Estimated by a model fitted to DFT

* MgO (Fm-3m), In_Mg-K_i complex: estimated HSE06 binding energy (Fermi level at mid-gap) -0.44 eV
* crystalline InGaZnO4, with Ga and Zn ordered in rows, Li occupying one Zn site and Ti on the Ga sublattice on neighbouring sites: ML-estimated HSE06 pair binding energy (Li_Zn(0) + Ti_Ga(+1) → Li_Zn–Ti_Ga(+1)) 0.1 eV
* 4H-SiC, Ni on the Si sublattice directly beside Si occupying one C site: ML-estimated HSE06 (remark: shallow levels aren't counted) transition level above valence band (0/-1) 1.66 eV
* h-BN (P63/mmc), vacant N site next to the N-on-B substitution: ML-predicted HSE06 (remark: shallow levels aren't counted) transition level above valence band (+2/+1) 0.04 eV
* sapphire (Al2O3), Al_O substitution paired with substitutional Be on the Al sublattice: estimated HSE06 binding energy (positive if they attract) (Al_O(+1) + Be_Al(-1) → Al_O–Be_Al(0)) 1.73 eV
* β-Si3N4, O at an interstitial site directly beside a single S atom replacing N: ML-HSE06 complex binding energy, S_N(+1) + O_i(0) → S_N–O_i(+1) 0.83 eV
* monoclinic HfO2, La_Hf-O_Hf pair: ML-estimated HSE06 (remark: shallow levels aren't counted) -2/-3 thermodynamic level below the CBM 2.1 eV
* monoclinic ZrO2 (P21/c), Nb_Zr substitution next to an extra, interstitial Na atom: ML-predicted HSE06 fixed-charge binding energy for Nb_Zr(-1) + Na_i(+1) → Nb_Zr–Na_i(0) 0.47 eV
* zircon (ZrSiO4), Na_Zr-Nb_Zr pair: estimated HSE06 (remark: shallow levels aren't counted) 0/-2 thermodynamic level (from VBM) 1.37 eV
* β-Ga2O3 (C2/m), Li on Ga's site next to Y on Ga's site: ML-predicted HSE06 (remark: shallow levels aren't counted) -1/-2 ionization level above the VBM 1.74 eV
* cubic BAs (F-43m), aluminum atom occupying a boron site next to magnesium substituting for boron: ML-predicted HSE06 binding energy (positive if they attract) (between neutral defects) 0.04 eV
* bixbyite Sc2O3, interstitial O atom and an extra Be atom between lattice sites side by side: ML-HSE06 (remark: shallow levels aren't counted) transition level above valence band (+3/+2) 0.21 eV